Estimates from a network trained on simulations for possibly hypothetical materials (not first-principles results).

| Formula | Space group | Case | Functional | Remark | Result |
|---|---|---|---|---|---|
| Co<sub>7</sub>F<sub>13</sub>FeO<sub>3</sub> | No. 2 | - | ML-r2SCAN+U | - | hole mass 18.0 m_e |
| Mg3Ir4Mn | R-3m | (01-18) surface | ML-RPBE | - | adsorption energy of H by RPBE -0.86 eV |
| InMo<sub>3</sub>N<sub>5</sub>Zr<sub>3</sub> | No. 167 | - | ML-r2SCAN meta-GGA | - | shear modulus 106 GPa |
| S<sub>8</sub>V<sub>4</sub>Y | No. 166 | - | ML-r2SCAN meta-GGA | - | shear modulus 41.4 GPa |
| Si<sub>4</sub>Th<sub>2</sub>Zr<sub>3</sub> | No. 14 | (100)-oriented surface | ML-RPBE | - | adsorption energy of NH2 by RPBE -0.90 eV |
| a-Al<sub>0.6</sub>Si<sub>0.4</sub>O<sub>1.7</sub>/SiGe<sub>3</sub> stack | - | - | ML-r2SCAN with hybrid band edges | a learned potential made the glass; this method failed a lab check | electron barrier 3.13 eV |
| junction between β-Al<sub>0.5</sub>Ga<sub>1.5</sub>O<sub>3</sub> and β-Al<sub>1.5</sub>In<sub>0.5</sub>O<sub>3</sub> on a (010) β-Al<sub>0.5</sub>In<sub>0.25</sub>Ga<sub>1.25</sub>O<sub>3</sub> substrate | - | - | an ML model of a dielectric-dependent hybrid + spin-orbit coupling | this method failed a lab check | hole barrier from the first layer into the second 0.33 eV |
| CsSbO3 | Pba2 | - | ML-r2SCAN meta-GGA | - | energy of formation -1.66 eV/atom |
| Zr<sub>2</sub>Cu–GaSb(001) interface | - | - | ML-r2SCAN meta-GGA | - | interface energy -0.39 J/m² |
| a-Si–C–H (14 at.% Si, 60 at.% C and 26 at.% H, ρ = 1.384 g/cm³) | - | - | ML-r2SCAN+rVV10 | a learned potential made the glass | formation energy 0.30 eV/atom |
| bcc Ta | - | dilute Mg dopant | ML-r2SCAN meta-GGA | - | heat of solution from its element 1.17 eV |
| crystalline OsTiC<sub>2</sub>/a-Al<sub>2</sub>O<sub>3</sub> stack, interfacial oxygen 4.5 nm⁻² | - | - | ML-r2SCAN meta-GGA | a learned potential made the glass; this method failed a lab check | effective work function 4.27 eV |